{"compound": "ScNiIrIn", "space_group": "F-43m, cubic", "method": "ML-r²SCAN", "permittivity at 633 nm (ε2)": 12.9}
{"compound": "Ba2Ca2Te2N", "space_group": "I4/mmm, tetragonal", "method": "ML-r2SCAN+rVV10", "permittivity at 633 nm (ε2)": 0.5}
{"compound": "Cu4GaTe5", "space_group": "I4/m, tetragonal", "method": "ML-r2SCAN+rVV10", "permittivity at 633 nm (ε2)": 6.1}
{"compound": "ZrLaZnIn", "space_group": "F-43m, cubic", "method": "ML-r²SCAN", "permittivity at 633 nm (ε2)": 22.2}
{"compound": "LaCr3Si2", "space_group": "Cm, monoclinic", "method": "ML-r²SCAN", "permittivity at 633 nm (ε2)": 20.8}
{"compound": "TaNb6Sb", "space_group": "Amm2, orthorhombic", "method": "ML-r²SCAN", "permittivity at 633 nm (ε2)": 24.7}
{"compound": "Au4Ca5", "space_group": "C2/m", "method": "ML-r²SCAN", "permittivity at 633 nm (ε2)": 8.6}
{"compound": "La2Pd4InSb3", "space_group": "P-4m2, tetragonal", "method": "ML-r²SCAN", "permittivity at 633 nm (ε2)": 15.1}